Task: estimate the ML-DFT-r2SCAN result for ReV3AlTa4 (Fmmm, #69).
Answer: estimated energy gap 0.00 eV

Task: estimate the ML-DFT-r2SCAN result for Ga4Zn7Y3 (C2/m, #12).
Answer: estimated energy gap 0.00 eV

Q: What does ML-DFT-r2SCAN give for MgV4Cu6Rh6 (Cm)?
A: The unscreened plasma frequency is 2.39 eV.

Task: estimate the ML-r²SCANh result for TcHgO4 (C2/c, #15) (remark: without LO-TO splitting).
Answer: highest-frequency Γ mode without LO–TO splitting 968 cm^-1

Task: estimate the ML-DFT-r2SCAN result for Ru6NiRh (R3m).
Answer: formation energy from the elements 0.08 eV/atom

Q: What does ML-DFT-r2SCAN give for a neutral vacancy on the scandium sublattice (VSc) in IrSnAg3ScS8 (C2, #5) (Sc-rich growth conditions)?
A: The E_f is 6.97 eV.

Q: What does ML-DFT-r2SCAN give for Nb3Ta4Ti4 (C2/m, #12)?
A: The unscreened plasma frequency is 3.77 eV.

Q: What does ML-DFT-r2SCAN give for In6MgCa2 (P-3m1, #164)?
A: The unscreened plasma frequency is 4.95 eV.

Q: What does ML-r²SCAN+rVV10 give for Sr2VO4Cl (Pbcm)?
A: The shear modulus μ is 33.2 GPa.

Task: estimate the ML-DFT-r2SCAN result for Al3Sr3RaH2N5 (Cm, #8).
Answer: estimated energy gap 2.66 eV

Q: What does ML-DFT-r2SCAN give for Li7BaBi (P3m1)?
A: The bulk resistivity at room temperature is 44.4 μΩ cm.

Task: estimate the ML-r²SCAN+rVV10 result for amorphous Sc0.71Ta0.29Ox (remark: a learned potential made the glass).
Answer: formation energy E_f -3.55 eV/atom

Task: estimate the ML-DFT-r2SCAN result for Pb3AlMnScO9 (P-3m1, #164).
Answer: shear modulus μ 69 GPa

Q: What does ML-r²SCAN+rVV10 with HSE06 band edges give for F-43m ZnTe(110) on P4/mmm K2PdCl4(201)?
A: The VBO (ZnTe relative to K2PdCl4) is 2.19 eV.

Q: What does ML-DFT-r2SCAN give for Si and Y on each other's sites in Y2Ga3Si (Pmm2) (charge: 0)?
A: The energy required to interchange two atoms on nearby lattice sites is 4.30 eV.

Q: What does ML-r²SCAN+rVV10 give for amorphous Hf0.49Si0.26Sr0.13Ti0.12Ox (remark: a learned potential made the glass)?
A: The mass density is 6.20 g cm⁻³.

Q: What does ML-r²SCAN with HSE06 band edges give for VGe2 on 4H-SiC(000-1) (remark: this method failed a lab check)?
A: The Schottky barrier height for electrons is 1.85 eV.

Task: estimate the ML-DFT-r2SCAN result for Bi2ZnB2O7 (Pba2).
Answer: electron effective mass 0.63 m0

Task: estimate the ML-DFT-r2SCAN result for Y5Pd3Se (P63/mcm).
Answer: estimated energy gap 0.00 eV

Task: estimate the ML-DFT-r2SCAN result for NaCu3 (C2221).
Answer: bulk modulus K 73 GPa

Q: What does ML-r²SCAN+rVV10 with HSE06 band edges give for a substitutional oxygen atom (OP) in elemental phosphorus (Cmce, #64) (in the growth environment that most promotes this defect) (remark: further charges may be stable)?
A: The E_form (E_F at midgap) is 2.06 eV.

Task: estimate the ML-DFT-r2SCAN result for a (1 2 1)-oriented surface of Pt4VAl10Ca (Immm, #71).
Answer: surface energy per unit area 1.49 J m-2

Task: estimate the ML-DFT-r2SCAN result for SnZn2Y6 (Immm, #71).
Answer: formation energy from the elements -0.39 eV/atom

Task: estimate the ML model of a dielectric-dependent hybrid+SOC result for the interface of KNb0.5Ta0.5O3 with Ba0.5Pb0.5Zr0.75Ge0.25O3, coherently strained to (001)-oriented BaTiO3 (remark: this method failed a lab check).
Answer: CBO (Ba0.5Pb0.5Zr0.75Ge0.25O3 relative to KTa0.5Nb0.5O3) 1.71 eV

Q: What does ML-r²SCAN+rVV10 give for Pm-3m LaPb3(100) on R-3 CaSnF6(01-12) (remark: this method failed a lab check)?
A: The interfacial work of separation is 1.40 J m-2.

Task: estimate the ML-r²SCAN+rVV10 result for C30H16B4 (P-1, #2).
Answer: effective mass (holes) 2.79 m0

Q: What does ML-r²SCAN+rVV10 give for amorphous Si0.49Al0.38Y0.13Ox (remark: a learned potential made the glass)?
A: The elastic modulus (E) is 91 GPa.

Task: estimate the ML-DFT-r2SCAN result for GaAgPd4 (P4/mmm, #123).
Answer: unscreened plasma frequency 6.19 eV

Q: What does ML-DFT-HSE06 give for O vacancy in Li8TiO6 (R-3) (remark: further charges may be stable)?
A: The trap level E_t − E_v (1+/0) is 4.08 eV.

Q: What does ML-DFT-r2SCAN give for Ga2Si8H6SeS (P21/c, #14)?
A: The formation energy from the elements is -0.16 eV/atom.

Task: estimate the ML-DFT-r2SCAN result for a (1 1 0)-oriented surface of AlHfNi2 (Fm-3m, #225).
Answer: work function φ 4.09 eV

Task: estimate the ML-DFT-r2SCAN result for the (10-10) surface of RuCu (P-3m1).
Answer: H2O adsorption energy (r2SCAN) -0.54 eV